Neural-network predictions for known or invented materials:

With ML-HSE06, on the structure from r²SCAN, we obtain for Ra2SrMoO6 (C2/m) an electronic permittivity in HSE06 of 4.20. Calculations on Mg2Zr6AgW2C8 (P4/mmm) with ML-r2SCAN meta-GGA yield a shear modulus of 118 GPa. With ML-r²SCAN with HSE06 band edges, we obtain for Tm on Ba's site in BaIn2O4 (P21/m) (remark: further charges may be stable; 4f levels left out) a transition level above valence band (+1/0) of 3.69 eV. Calculations on Sr3Ba3B4N8 (P212121) with ML-r²SCANh yield a static dielectric constant of 14.3. With ML-r²SCAN+D4, we obtain for SiGe3S8 (F222) a predicted band gap of 2.63 eV. With ML-r²SCAN+D3, we obtain for a-Ti0.07As0.24Te0.07S0.62 (remark: a learned potential made the glass) a predicted gap without tail states of 1.64 eV. With ML-r²SCAN+U, we obtain for scandium vanadium oxide (Sc3VO6) (Ibca) (remark: without LO-TO splitting) a highest zone-center phonon of 683 cm-1. Calculations on a-Ge0.23As0.24Te0.32S0.21 with ML-r²SCAN+D3 (remark: a learned potential made the glass) yield a formation energy of -0.01 eV/atom. Calculations on YB12 (Fm-3m) with ML-r2SCAN meta-GGA yield a predicted band gap of 0.00 eV. Calculations on Hg-site Li in HgMgSi2P4 (I-4) with ML-HSE06 hybrid DFT (remark: further charges may be stable) yield a transition level above valence band (0/-1) of 0.06 eV. With ML-r²SCAN and HSE06, we obtain for lithium nickel vanadium oxide (LiNiVO4) (C2/c) a static dielectric constant of 9.7. Calculations on zirconium niobium nitride (ZrNbN2) (P4/nmm) with ML-r2SCAN meta-GGA yield a predicted band gap of 0.00 eV. Calculations on YV5Co3 (I4/mmm) with ML-r2SCAN meta-GGA yield a plasma frequency of 2.45 eV. Calculations on the Rh2S3 (010) [Pbcn]/K2PdCl4 (201) [P4/mmm] heterojunction with ML-r²SCAN+rVV10 with HSE06 band edges yield a valence offset (film less substrate) of 1.62 eV. With ML-r2SCAN meta-GGA, we obtain for AgAl8Ga6 intermetallic (C2/m) a plasma frequency of 7.37 eV. Calculations on hafnium gallium oxide (HfGa7O12) (P-31m) with ML-r2SCAN meta-GGA yield a shear modulus of 76 GPa.